# Predictions of a model fitted to DFT for known or invented materials (not simulated directly)

Ca2In3Cu9Ni [Cmmm]; ML-r2SCAN meta-GGA; room-temperature resistivity: 13 micro-ohm cm
Y8InSn8Rh4 [I4/mmm]; ML-GGA-PBEsol; room-temperature resistivity: 73 micro-ohm cm
AuSc2S [#63]; ML-GGA-PBEsol; room-temperature resistivity: 39 micro-ohm cm
Sr3Zr9Sc3O4 [P4/mmm]; ML-GGA-PBEsol; room-temperature resistivity: 59 micro-ohm cm
Mo7Tc3Ga6Al14 [#65]; ML-PBEsol with spin–orbit coupling; room-temperature resistivity: 62 micro-ohm cm
Ta2Zn3Se3 [#26]; ML-r2SCAN meta-GGA; room-temperature resistivity: 67 micro-ohm cm
Zr6HfSe8 [#225]; ML-PBEsol with spin–orbit coupling; room-temperature resistivity: 78 micro-ohm cm
IrSc2YO8 [#65]; ML-r2SCAN meta-GGA; room-temperature resistivity: 98 micro-ohm cm
Ti15BaC12O6 [#115]; ML-r2SCAN meta-GGA; room-temperature resistivity: 45 micro-ohm cm
Ga3V2Nb [#65]; ML-GGA-PBEsol; room-temperature resistivity: 20 micro-ohm cm
Cu10GeRh2Au9 [#194]; ML-r2SCAN meta-GGA; room-temperature resistivity: 11 micro-ohm cm
Fe2CuSi4Ru2Pt [#8]; ML-GGA-PBEsol; room-temperature resistivity: 35 micro-ohm cm
Sn6Fe6Lu [#191]; ML-r2SCAN meta-GGA; room-temperature resistivity: 88 micro-ohm cm
Cu3Ni4Sb12PW [#146]; ML-GGA-PBEsol; room-temperature resistivity: 38 micro-ohm cm
Y3Te4Se3S [I4mm]; ML-PBEsol with spin–orbit coupling; room-temperature resistivity: 18 micro-ohm cm
AlSr [#166]; ML-r2SCAN meta-GGA; room-temperature resistivity: 41 micro-ohm cm